Surrogate-model predictions

monoclinic HfO2 [P21/c], Sc_Hf substitutional defect and Cu at a site normally held by Hf on neighbouring sites by surrogate HSE06 (remark: shallow levels aren't counted) => -2/-3 thermodynamic level (from VBM) 2.24 eV